Estimated by a model fitted to DFT

Crystal & Theory & Remark & Result \\
\hline
TiC (100) with an Ir₂Si (001) overlayer & ML-r2SCAN+rVV10 & - & ideal work of separation (W_sep) 3.06 J/m² \\
ZnGeN₂ (100) with a hexagonal La (0001) overlayer & ML-r2SCAN+rVV10 & this method failed a lab check: work of separation & ideal work of separation (W_sep) 2.93 J/m² \\
NaI (110) with a ScPt (110) overlayer & ML-r2SCAN+rVV10 & this method failed a lab check: work of separation & ideal work of separation (W_sep) 0.62 J/m² \\
P63/mcm Ti5Si3(10-10) on Pm-3m TiTc(110) & ML-r2SCAN+rVV10 & - & ideal work of separation (W_sep) 5.17 J/m² \\
Fe (110) bonded to TaSi₂ (101̄1) (C40 structure) & ML-r2SCAN+rVV10 & this method has passed no lab check, and failed one on pairs that react & separation work 4.11 J/m² \\
HfB₂ (101̄1) with a Rh₂P (110) overlayer & ML-r2SCAN+rVV10 & - & ideal work of separation (W_sep) 3.43 J/m² \\
InSe (0001) [P6̄m2] with a fcc Co (111) overlayer & ML-r2SCAN+rVV10 & this method failed a lab check: work of separation & ideal work of separation (W_sep) 1.01 J/m² \\
Co₂AlSi₂ (112̄0) with a fcc Co (100) overlayer & ML-r2SCAN+rVV10 & - & ideal work of separation (W_sep) 3.86 J/m² \\
CaTi₂O₄ (010) with a PaN (111) overlayer & ML-r2SCAN+rVV10 & - & ideal work of separation (W_sep) 3.18 J/m² \\
P-3m1 PdTe2(0001) on I41/a SrWO4(101) & ML-r2SCAN+rVV10 & this method failed a lab check: work of separation & ideal work of separation (W_sep) 0.32 J/m² \\
LuRh₂ (100) with a VIr₃ (100) overlayer & ML-r2SCAN+rVV10 & - & ideal work of separation (W_sep) 5.28 J/m² \\
R-3 ZnGeO3(0001) on Pbcn MgNb2O6(100) & ML-r2SCAN+rVV10 & - & ideal work of separation (W_sep) 1.61 J/m² \\
PdGa (111) with a Ti₂GaN (0001) overlayer & ML-r2SCAN+rVV10 & - & ideal work of separation (W_sep) 3.95 J/m² \\
CaTiO₃ (010) with a PtSn₂ (111) overlayer & ML-r2SCAN+rVV10 & this method failed a lab check: work of separation & ideal work of separation (W_sep) 0.77 J/m² \\
P63/mmc Pt2B(0001) on Immm Li2PdO2(011) & ML-r2SCAN+rVV10 & this method failed a lab check: work of separation & ideal work of separation (W_sep) 1.24 J/m² \\
P-6m2 ZrTe(10-11) on C2/c ZnSiO3(100) & ML-r2SCAN+rVV10 & this method failed a lab check: work of separation & ideal work of separation (W_sep) 1.84 J/m² \\
RbF (100) with a Ba₂PCl (101̄4) overlayer & ML-r2SCAN+rVV10 & - & ideal work of separation (W_sep) 0.42 J/m² \\
Ba₂In₂O₅ (100) with a VN (100) overlayer & ML-r2SCAN+rVV10 & this method failed a lab check: work of separation & ideal work of separation (W_sep) 2.07 J/m² \\
La (001) bonded to B-ended W₂B (001) (CuAl2 structure) & ML-r2SCAN+rVV10 & this method has passed no lab check, and failed one on pairs that react & separation work 3.09 J/m² \\
TmIn₃ (100) with a Pd (111) overlayer & ML-r2SCAN+rVV10 & - & ideal work of separation (W_sep) 3.6 J/m² \\
AlN (0001)A with an Er (0001) overlayer & ML-r2SCAN+rVV10 & this method failed a lab check: work of separation & ideal work of separation (W_sep) 3.72 J/m² \\
TiO₂ (110) [P4₂/mnm] with a Ni₂Ge (001) overlayer & ML-r2SCAN+rVV10 & this method failed a lab check: work of separation & ideal work of separation (W_sep) 1.18 J/m² \\
SrSiO₃ (101̄) with a BiF₃ (100) overlayer & ML-r2SCAN+rVV10 & - & ideal work of separation (W_sep) 1.01 J/m² \\
ZrC (100) with a Pt₂Si (101) overlayer & ML-r2SCAN+rVV10 & - & ideal work of separation (W_sep) 2.75 J/m² \\
Mo (111) with a W₂B (101) overlayer & ML-r2SCAN+rVV10 & - & ideal work of separation (W_sep) 5.38 J/m² \\
MgV₂O₆ (001) with a LaRu₂ (111) overlayer & ML-r2SCAN+rVV10 & this method failed a lab check: work of separation & ideal work of separation (W_sep) 2.33 J/m² \\
Pm-3m LaSn3(111) on I41/a BaMoO4(101) & ML-r2SCAN+rVV10 & this method failed a lab check: work of separation & ideal work of separation (W_sep) 0.58 J/m² \\
Bi (0001) bonded to MoSi-ended Mo₃Si (001) (A15 structure) & ML-r2SCAN+rVV10 & this method has passed no lab check, and failed one on pairs that react & separation work 1.5 J/m² \\
Sr₃GaN₃ (0001) with a RuAl (111) overlayer & ML-r2SCAN+rVV10 & this method failed a lab check: work of separation & ideal work of separation (W_sep) 2.88 J/m² \\
I4/mcm V5Si3(101) on Pm-3m HoHg(110) & ML-r2SCAN+rVV10 & - & ideal work of separation (W_sep) 2.85 J/m² \\
Fm-3m PtSn2(110) on I41/amd WB(112) & ML-r2SCAN+rVV10 & - & ideal work of separation (W_sep) 1.98 J/m² \\
PtGe (001) with a Pd (110) overlayer & ML-r2SCAN+rVV10 & - & ideal work of separation (W_sep) 3.8 J/m² \\